Surrogate-model predictions

monoclinic HfO2 in P21/c, F_O substitutional defect and Fe at a site normally held by Hf on neighbouring sites; estimated HSE06; fixed-charge binding energy (q = +1): 0.18 eV
zinc-blende GaAs in F-43m, one Na atom in place of a host Ga atom paired with P occupying one Ga site at nearest-neighbour distance; estimated HSE06; binding energy (positive if they attract) (Na_Ga(-2) + P_Ga(+2) → Na_Ga–P_Ga(0)): 1.38 eV
α-quartz SiO2, Sb_Si-Sc_Si complex; surrogate HSE06; binding energy with the Fermi level at the conduction band's bottom: -0.48 eV
wurtzite GaN, 1NN complex of substitutional Zn on the Ga site with the Cl interstitial; ML-predicted HSE06; association energy for Zn_Ga(-1) + Cl_i(+1) → Zn_Ga–Cl_i(0): 1.09 eV
β-Si3N4, nearest-neighbor pair of strontium on the silicon site and carbon in place of one nitrogen atom; ML-HSE06; binding energy of the -1 complex: 1.35 eV
CuAu-I ordered InGaAs2 in P-4m2, nearest-neighbor pair of substitutional silicon on the indium sublattice and substitutional boron on the gallium sublattice, an ordered alloy; ML-estimated HSE06; binding energy (Fermi level at the valence band's top): -0.13 eV
hafnon, HfSiO4, As_Si substitution next to strontium at a hafnium site; ML-HSE06; binding energy of the +1 complex: 0.22 eV
Hf0.5Zr0.5O2 in hafnia's polar orthorhombic form, with Hf and Zr in alternate (001) planes, F at an O site paired with a N atom at an interstitial site; ML-predicted HSE06; binding energy (positive if they attract) (F_O(-1) + N_i(-1) → F_O–N_i(-2)): 0.95 eV
silicon, Ni interstitial adjacent to Ag at a site normally held by Si; surrogate HSE06; binding energy (attraction positive) for Ag_Si(0) + Ni_i(0) → Ag_Si–Ni_i(0): 0.8 eV
θ-Al2O3, single Fe atom replacing Al immediately neighbouring the Sc-on-Al substitution; ML-HSE06; binding energy (positive if they attract) (between neutral defects): 0.05 eV
β-Ga2O3, nearest-neighbour pair of Sn at a site normally held by Ga and Ta on the Ga sublattice; surrogate HSE06; binding energy (positive if they attract) (Sn_Ga(+1) + Ta_Ga(0) → Sn_Ga–Ta_Ga(+1)): 0.04 eV
4H-SiC in P63mc, Al-on-C substitution and one As atom in place of a host C atom on neighbouring sites; ML-HSE06; stabilization energy of the pair in Al_C(+1) + As_C(+1) → Al_C–As_C(+2): -0.02 eV